ML-GW (G₀W₀@HSE06) predicts that monoclinic Cs2Ca3Br8 (space group C2/m) has a predicted bandgap energy of 7.9 eV.

ML-r²SCAN+rVV10 predicts that diplatinum silicide (112) (I4/mmm)/strontium pyroniobate (010) (Cmc21) (remark: this method failed a lab check) has an ideal work of separation (W_sep) of 0.8 J/m2.